Y<sub>12</sub>Ni<sub>6</sub>Ag in Im-3 | ML-r2SCAN+rVV10 | largest atomic magnetic moment 0.070 Bohr magnetons
Ba<sub>3</sub>RuO<sub>5</sub> in P2<sub>1</sub>/c | ML-r2SCAN meta-GGA | largest atomic magnetic moment 1.09 Bohr magnetons
MgNi<sub>4</sub>Hg<sub>3</sub>Te<sub>8</sub> in I-4m2 | ML-r2SCAN meta-GGA | largest atomic magnetic moment 0.89 Bohr magnetons
Hf<sub>3</sub>ZrFe<sub>9</sub>Ag<sub>3</sub> in I-43m | ML-r2SCAN meta-GGA | largest atomic magnetic moment 2.74 Bohr magnetons
NiGeRuO<sub>5</sub> in Pnma | ML-r2SCAN+U+rVV10 | largest atomic magnetic moment 1.61 Bohr magnetons
Al<sub>8</sub>V<sub>15</sub>Sn<sub>2</sub>Ir<sub>2</sub> in P3m1 | ML-r2SCAN meta-GGA | largest atomic magnetic moment 1.41 Bohr magnetons
EuZr16Ge15O48 in R3 | ML-r2SCAN+U+rVV10 | largest atomic magnetic moment 6.5 Bohr magnetons
TaNb7V2Fe14 in P4/mmm | ML-r2SCAN meta-GGA | largest atomic magnetic moment 2.57 Bohr magnetons
MnPd<sub>5</sub> in P6/m | ML-OFR2 | largest atomic magnetic moment 4.2 Bohr magnetons
InV2O4 in I41/amd | ML-r2SCAN meta-GGA | largest atomic magnetic moment 1.68 Bohr magnetons
monoclinic AcCuO4 in P21/c, monoclinic | ML-r2SCAN+U | largest atomic magnetic moment 0.72 Bohr magnetons
Mn<sub>23</sub>B<sub>6</sub> in Fm-3m | ML-r2SCAN meta-GGA | largest atomic magnetic moment 3.54 Bohr magnetons
Al3CuTe2 in P4/mmm | ML-r2SCAN+rVV10 | largest atomic magnetic moment 0.229 Bohr magnetons
Cu<sub>7</sub>TaW<sub>8</sub>O<sub>32</sub> in P1 | ML-r2SCAN meta-GGA | largest atomic magnetic moment 0.60 Bohr magnetons
TlNiInBr<sub>6</sub> in P312 | ML-r2SCAN+U | largest atomic magnetic moment 1.68 Bohr magnetons
PoMn<sub>2</sub>P<sub>2</sub> in P-3m1 | ML-r2SCAN meta-GGA | largest atomic magnetic moment 3.82 Bohr magnetons
PuI3F in C2/m | ML-r2SCAN+D4 | largest atomic magnetic moment 4.1 Bohr magnetons
Cu<sub>2</sub>MgO<sub>3</sub> in C2/m | ML-r2SCAN+U | largest atomic magnetic moment 0.67 Bohr magnetons
Tl<sub>2</sub>CaMnO<sub>6</sub> in P2<sub>1</sub>/c | ML-r2SCAN+U | largest atomic magnetic moment 2.62 Bohr magnetons
SrNi<sub>3</sub>Se<sub>4</sub> in Imm2 | ML-r2SCAN meta-GGA | largest atomic magnetic moment 1.07 Bohr magnetons
Ti<sub>8</sub>Fe<sub>2</sub>NiSb<sub>4</sub> in R-3 | ML-r2SCAN meta-GGA | largest atomic magnetic moment 2.20 Bohr magnetons
CuIn<sub>31</sub>O<sub>48</sub> in R3 | ML-r2SCAN meta-GGA | largest atomic magnetic moment 1.06 Bohr magnetons
Pb<sub>2</sub>NiMnO<sub>6</sub> in R3 | ML-r2SCAN+U | largest atomic magnetic moment 2.66 Bohr magnetons
CrTeAt in I4<sub>1</sub>md | ML-r2SCAN+rVV10 | largest atomic magnetic moment 3.23 Bohr magnetons
Cu<sub>3</sub>O<sub>2</sub>(LaO<sub>3</sub>) in P2<sub>1</sub>/c | ML-r2SCAN+U | largest atomic magnetic moment 0.60 Bohr magnetons
MoPt<sub>4</sub> in Cmmm | ML-r2SCAN meta-GGA | largest atomic magnetic moment 0.49 Bohr magnetons
Ba<sub>3</sub>FeO<sub>6</sub> in P2<sub>1</sub>/c | ML-r2SCAN meta-GGA | largest atomic magnetic moment 2.35 Bohr magnetons
ruthenium monosilicide in Fd-3m | ML-r2SCAN meta-GGA | largest atomic magnetic moment 0.333 Bohr magnetons
CrTiWO<sub>6</sub> in P-42<sub>1</sub>m | ML-r2SCAN+U | largest atomic magnetic moment 2.45 Bohr magnetons
K<sub>2</sub>Cu<sub>2</sub>Cl<sub>5</sub> in Pnma | ML-HSE06 hybrid DFT | largest atomic magnetic moment 0.46 Bohr magnetons
Mg<sub>4</sub>Zn<sub>2</sub>VO<sub>8</sub> in I4/mmm | ML-r2SCAN+U | largest atomic magnetic moment 0.81 Bohr magnetons
KCaMoF6 in R3 | ML-r2SCAN+U | largest atomic magnetic moment 1.78 Bohr magnetons